Estimated by a model fitted to DFT

Crystal; Theory; Remark; W_sep [J m⁻²]
FeS2 (100)/Rb2PtC2 (10-10) stack; estimated r²SCAN+rVV10; -; 0.46
TiAlN2 (110) [rock salt (100)]/LiTl (110) stack; estimated r²SCAN+rVV10; -; 0.88
Nb21S8 (100)/NbP (001) stack; estimated r²SCAN+rVV10; -; 4.2
Pm-3m YPd3(110) on Pnma Cr3C2(001); estimated r²SCAN+rVV10; -; 3.56
Ca (111)/tetragonal MoO2 (100) stack; estimated r²SCAN+rVV10; -; 2.94
Fm-3m Ir2P(111) on Fm-3m Na2Te(110); estimated r²SCAN+rVV10; this method failed a lab check: work of separation; 1.08
LaZn (100)/NbB (111) stack; estimated r²SCAN+rVV10; -; 3.29
Pm-3m YbPd(110) on I4/mcm CuAl2(101); estimated r²SCAN+rVV10; -; 2.47